Output of a DFT surrogate for possibly hypothetical materials (not simulated directly).

| Crystal | Space group | Functional | Average sound velocity [km s⁻¹] |
|---|---|---|---|
| H18Br8Cl4O3 | P3 | ML-r2SCAN+rVV10 | 1.57 |